Machine-learning estimates, not calculations

hexagonal gallium mononitride, Sn–Mn defect pair (Sn(Ga)–Mn(i)) by estimated HSE06 => binding energy (positive if they attract) (Sn_Ga(+1) + Mn_i(0) → Sn_Ga–Mn_i(+1)) 0 eV